Surrogate-model predictions

surrogate r2SCAN predicts that interstitial magnesium diffusion in 4H-carborundum [P6_3mc, hexagonal] (q = +2) has a migration barrier of 2.46 eV. ML-r2SCAN gives interstitial tin diffusion in bixbyite scandium sesquioxide [Ia-3, cubic] (q = +2) a migration barrier of 1.64 eV. estimated r2SCAN predicts that Cu migration by the vacancy mechanism in MgO [Fm-3m] (rock-salt, on Mg's site, paired with a vacancy of Mg, charge -3) has a migration barrier of 1.8 eV. surrogate HSE06 predicts that the yttrium–vacancy pair moving on the zinc sublattice in zinc telluride (q = -1) has a migration barrier of 1.59 eV.